Rough figures, taken from calculations and perturbed at random

ferroelectric orthorhombic hafnium oxide, Si incorporated on the Hf sublattice next to C incorporated on the O sublattice | approximate HSE06 (remark: the host may rearrange around C_O–Si_Hf(+6); C_O–Si_Hf(+6) may not be converged) | transition level above valence band (+6/+4): 1.95 eV